Machine-learning estimates for known or invented materials (not first-principles results):

[ML-DFT (r2SCAN)] Si₆NpO₈ [#225]: phonon contribution to the Helmholtz free energy (T = 50 K) = 83.3 meV/atom
[ML-r2SCAN+U] RhAl₂Mn₂NO₁₂ [#65]: phonon contribution to the Helmholtz free energy (T = 50 K) = 88.4 meV/atom
[ML-DFT (r2SCAN)] Sr2RuH6 [Fm-3m]: phonon contribution to the Helmholtz free energy (T = 50 K) = 140.0 meV/atom
[ML-DFT (r2SCAN)] GaIrZrAs [#129]: phonon contribution to the Helmholtz free energy (T = 50 K) = 27.8 meV/atom